Machine-learning estimates, not calculations

Calculations on a complex of a P-on-O substitution and an O vacancy in HfO2 [No. 29] with estimated DFT-HSE06 (remark: shallow levels aren't counted) yield a transition level above valence band (+1/-1) of 4.37 eV.